Surrogate-model predictions

At the ML-hybrid DFT (HSE06) level, the complex formed by interstitial vanadium and substitutional calcium on the hafnium site in monoclinic HfO$_2$ (remark: shallow levels aren't counted) shows a (1−/2−) charge transition level above the VBM of 4.55 eV.

According to surrogate HSE06, gold on the silicon site next to a Fe_Si substitution in Si-I has a binding energy of the neutral pair of 1.12 eV.

According to ML-predicted HSE06, the Ti_W-S_i complex in bulk 2H-WS2 has a charge-neutral pair binding energy of 0.71 eV.

At the estimated HSE06 level, Li on Zr's site next to W on Hf's site in HfZrO4 (Pc) (an ordered alloy) (remark: shallow levels aren't counted) shows a -1/-2 thermodynamic level (from VBM) of 3.66 eV.

At the estimated HSE06 level, the nearest-neighbour configuration of one In atom in place of a host B atom and P at a site normally held by N in hexagonal BN shows a pair binding energy at total charge 0 of 0.45 eV.

According to estimated HSE06, a Sn atom occupying a Ga site beside Na on the In site in CuAu-type InGaAs2 (an ordered alloy) has a binding energy (Fermi level at the conduction band's bottom) of 0.52 eV.

At the ML-estimated HSE06 level, the Sb_C-Te_C complex in 4H-SiC (P63mc) shows a binding energy when E_F lies at the conduction band's bottom of -0.13 eV.

According to ML-predicted HSE06, C at a Si site next to Se substituting for O in α-quartz SiO2 has a Fermi-level-dependent binding energy at the conduction band's bottom of 2.1 eV.

At the ML-predicted HSE06 level, Mn_int, q = +3 in ZnO (wurtzite) shows a hopping barrier for long-range diffusion of 0.88 eV.

According to ML-estimated HSE06, the nearest-neighbour pair of N substituting for O and Zn on the Zr sublattice in monoclinic ZrO2 has a reaction energy gain for N_O(-1) + Zn_Zr(-2) → N_O–Zn_Zr(-3) of -0.44 eV.

At the surrogate HSE06 level, S on O's site next to interstitial Cu in corundum (Al2O3) (remark: shallow levels aren't counted) shows a +2/+1 ionization level above the VBM of 2.83 eV.

At the ML-predicted HSE06 level, interstitial aluminum diffusion in Ga2O3 (C2/m) (β-phase, charge +1) shows a migration enthalpy of 1.33 eV.